# Estimates from a network trained on simulations for materials that may not exist (not simulated directly)

Formula & Method & Remark & E_form [eV atom⁻¹] \\
\hline
a-S-Si (8 at.% Si, balance S) & ML-r2SCAN+D3 & a learned potential made the glass & -0.1 \\